Estimated by a model fitted to DFT

Q: What does surrogate r²SCAN+rVV10 give for P4_2/mnm SnO2(100) with a Fm-3m Na2Se(110) overlayer?
A: The work of separation is 0.96 J/m².

Task: estimate the surrogate r²SCAN+rVV10 result for P-3m1 SrMg2As2(0001) with a Pm-3m ErMg(100) overlayer (remark: this method failed a lab check: work of separation).
Answer: work of separation 1.52 J/m²

Q: What does surrogate r²SCAN+rVV10 give for Pnma NiGe(011) with a P6_3/mmc Ti2AlN(0001) overlayer?
A: The work of separation is 3.8 J/m².

Task: estimate the surrogate r²SCAN+rVV10 result for P4/mbm YB4(100) with a P-3m1 HfTe2(0001) overlayer.
Answer: work of separation 1.09 J/m²

Q: What does surrogate r²SCAN+rVV10 give for P-6m2 ZrTe(10-10) with a Pnma Ir2Si(001) overlayer?
A: The work of separation is 1.52 J/m².

Q: What does surrogate r²SCAN+rVV10 give for R-3m Ba3Nb2O8(01-12) with a Pnnm CaCl2(010) overlayer?
A: The work of separation is 0.98 J/m².

Q: What does surrogate r²SCAN+rVV10 give for I4/mmm Cs2HgO2(001) with a P-62m Pd2Ge(10-10) overlayer (remark: this method failed a lab check: work of separation)?
A: The work of separation is 0.51 J/m².

Task: estimate the surrogate r²SCAN+rVV10 result for P-62m Pd2Ge(11-21) on I4/mmm KAgO(101) (remark: this method failed a lab check: work of separation).
Answer: work of separation 1.28 J/m²

Task: estimate the surrogate r²SCAN+rVV10 result for Fd-3m TiW(111) [bcc (111)] on R-3m RbHoS2(0001) (remark: this method failed a lab check: work of separation).
Answer: work of separation 0.77 J/m²

Q: What does surrogate r²SCAN+rVV10 give for F-43m ZnTe(110) with an Ama2 Sr2SnS4(100) overlayer?
A: The work of separation is 0.65 J/m².

Task: estimate the surrogate r²SCAN+rVV10 result for Cmcm TiSi2(010) on P63/mmc InSe(0001) (remark: this method failed a lab check: work of separation).
Answer: work of separation 1.05 J/m²

Q: What does surrogate r²SCAN+rVV10 give for Ibam Ba2ZnSb2(110) with a P6_3/mmc InSe(0001) overlayer?
A: The work of separation is 0.35 J/m².